Surrogate-model predictions

Hf3AlN(001) [Cmcm]/C(111) [Fd-3m] junction by ML-estimated r2SCAN+rVV10 (remark: this method failed a lab check: work of separation) => work of separation 5.46 J/m²